Estimates only: a machine-learned model predicted what each named method would give, and no value below is a calculation or measurement. Some random noise has been added.

What does ML-estimated r2SCAN+rVV10 give for the interfacial work of separation of Cu(111) bonded to Pd2Si(0001) (Fe2P structure) with an amount of O equivalent to 0.21 ML in between (remark: this method has passed no lab check, and failed one on pairs that react)? about 2.1 J/m².
For a layer of Ru(0001) on a substrate of B-ended ZrB2(0001) (aluminium diboride structure) with Ti impurities at 7.7e14 cm⁻² sandwiched between them (remark: this method has passed no lab check, and failed one on pairs that react), the relaxed adhesion energy (work per area to split the interface, minimized over which surface keeps the impurity) expected from ML-estimated r2SCAN+rVV10 is about 4.8 J/m².
Applied to Pt(001) in contact with Hf-ended orthorhombic perovskite-type SrHfO3(010) across an interface containing B at a coverage of 0.44 ML (remark: this method failed a lab check: a work of adhesion's change between two substrates), ML-estimated r2SCAN+rVV10 gives the film-substrate work of separation (including relaxation, with the impurity remaining on the surface where it is more stable) as 2.5 J/m².
If ML-estimated r2SCAN is used for the Rh(111)/lithium niobate-type LiTaO3(10-10) stack with an amount of H equivalent to 0.50 ML between the layers (remark: not checked against measurements), the resulting work of separation (relaxed, with the impurity staying on whichever surface gives the lower energy) is 0.4 J/m2.
For reference, the ML-estimated r2SCAN relaxed work of separation (cost per unit area of detaching the film, with the impurity on the more favourable face) for Ni(111)/X2 oxyorthosilicate-type Y2SiO5(-111) with Mn impurities at 5.3e14 cm⁻² between film and substrate (remark: not checked against measurements) is 1.4 J/m2.
Turning to In(101)/Mo2C(111) (ζ-Fe2N structure) with 1.1e15 atoms/cm² of H between film and substrate (remark: not checked against measurements), the ML-estimated r2SCAN work of adhesion (energy per area to part the interface into relaxed surfaces, leaving the impurity where the energy is lower) amounts to 0.51 J/m2.
System: the In(101)/Nb-ended aluminium diboride-type NbB2(0001) stack with 2.7 S atoms per square nanometre between the layers (remark: this method has passed no lab check, and failed one on pairs that react); functional: ML-estimated r2SCAN+rVV10; interfacial work of separation: 2.56 J/m².
The entry for the In(101)/Al-ended aluminium diboride-type AlB2(0001) junction incorporating N at an areal density of 5.7 nm^-2 (remark: not checked against measurements) records the ML-estimated r2SCAN interfacial work of separation as 0.8 J/m².
With exchange and correlation described by ML-estimated r2SCAN, the relaxed work of separation (impurity left on the energetically preferred surface) for the Ce(001)/anti-CdI2-type Ta2C(01-11) stack with B at a coverage of 0.80 ML between the layers (remark: not checked against measurements) is 3.2 J/m².
The ML-estimated r2SCAN number for the work of separation (relaxed separated slabs minus the joined interface, per unit area, with the impurity on its preferred side) of an overlayer of Cd(0001) on B-ended AlB2(0001) (aluminium diboride structure) with O at a coverage of 1/4 ML at the buried interface (remark: not checked against measurements) is about 0.6 J/m².
For Pt3Sn(111) on Pd-ended PdCoO2(0001) (delafossite structure) with Mn impurities at 7.9e14 cm⁻² between them (remark: this method has passed no lab check, and failed one on pairs that react), we find the ML-estimated r2SCAN+rVV10 work of separation (relaxed separated slabs minus the joined interface, per unit area, with the impurity on its preferred side) to be 4.6 J/m².
With the ML-estimated r2SCAN functional, the relaxed work of adhesion for the Cd(0001)/ZrO2(111) (baddeleyite structure) boundary decorated with 11.5 atoms/nm² of Cl (remark: not checked against measurements) works out to 0.4 J/m2.
System: the K(110)/PtSi(210) (MnP structure) boundary decorated with Zr impurities at 3.7e14 cm⁻² (remark: not checked against measurements); functional: ML-estimated r2SCAN; film-substrate work of separation (including relaxation, with the impurity remaining on the surface where it is more stable): about 0.8 J/m².
According to ML-estimated r2SCAN, the relaxed film-substrate work of separation for CuZn(110) on A-type sesquioxide-type La2O3(0001) with 5.3e14 atoms/cm² of O where the two meet (remark: not checked against measurements) equals 1.20 J/m².
The relaxed adhesion energy (work per area to split the interface, minimized over which surface keeps the impurity) that ML-estimated r2SCAN+rVV10 assigns to Ir(111) in contact with Nb2O5(110) (B-type pentoxide structure) across an interface containing a sheet density of 2.7e14 F atoms per cm² (remark: this method failed a lab check: a work of adhesion's change between two substrates) is 1.3 J/m2.
Result for the Na(110)/ZrO2(111) (baddeleyite structure) junction incorporating F at 4.0 atoms per nm² (remark: not checked against measurements), ML-estimated r2SCAN level, relaxed separation work (lower of the values for leaving the impurity on the film or on the substrate): 1.1 J/m².
As for the Fe(110)/Ni2B(101) (CuAl2 structure) interface with an amount of Zr equivalent to 0.77 ML (remark: not checked against measurements), the relaxed work of separation (impurity left on the energetically preferred surface) with ML-estimated r2SCAN comes out at 4.0 J/m2.
